Estimates, from a fitted model

# ML-estimated volume per atom [Å³]; ML-estimated Debye temperature θ_D [K]; ML-estimated formation enthalpy [eV/atom]; ML-estimated bulk modulus [GPa]
SnH₈C₅SeOF₃ = 11.5 214 -0.60 12
K₆P₃NbO = 29 222 -0.88 23
HoSeF = 21 274 -3.13 71
Gd₄Ga₂S₉ (P2₁/c, #14) = 22 280 -1.85 72
NaPrP₂H₂CO₇ = 12.1 388 -2.27 54
Mg₂CuNiO₄ = 9.4 598 -2.05 150
Ba₃Gd₂Ag₉P₇ (P6̄, #174) = 22 228 -0.65 69
Dy₄CBr₆O = 26 177 -2.18 31
NaCu₀.₉Au₀.₁Se = 19.7 227 -0.72 40
NdNiPb = 22 215 -0.53 80
SnMnCl4 (I4/mcm) = 25 194 -1.29 27
K₂Rb₄Pt₃N₁₂O₂₄ = 14.9 231 -0.67 28
Zr₃Pd₄In₄ = 18.9 264 -0.71 120
Ce₀.₉Nd₀.₁ = 33 136 -0.09 22
LiZnCO₃F = 10.4 459 -2.08 80
BaNd₀.₂Eu₀.₈FeCuO₅.₀₈ = 12.9 379 -2.36 110
Ni₀.₈Ti₀.₂S = 15.0 366 -0.77 90
SbTeBr = 32 148 -0.33 23
CuSe₄TlY₂ = 25 216 -1.48 51
Pb₃S₂Cl₂ (I2₁3, #199) = 27 156 -0.83 35
LaCBrN₂ = 17.2 291 -1.29 65
Ta2Tl3AuSe12 = 27 145 -0.45 27
Zn₂H₂SO₅F₂ = 10.5 400 -1.77 61
K₄Ti₈In₂O₂₁ = 13.1 497 -2.91 110
K₀.₆₉Na₀.₃₁ = 62 106 0.00 4.3
NaLiNd2Mo4O16 = 13.6 344 -2.52 80
Y₀.₈₅O₀.₁₅ = 27 266 -0.99 56
Hf₃Ti = 21 239 -0.03 100
Tc₃S₇Cl₇ = 23 204 -0.69 20
CsSnMo₂ClO₈ = 19.6 227 -2.00 22
Sr₃CO₅ = 14.5 362 -2.85 72
La₂Zr₀.₅₉Ce₁.₄₁O₇ = 15.0 419 -3.81 140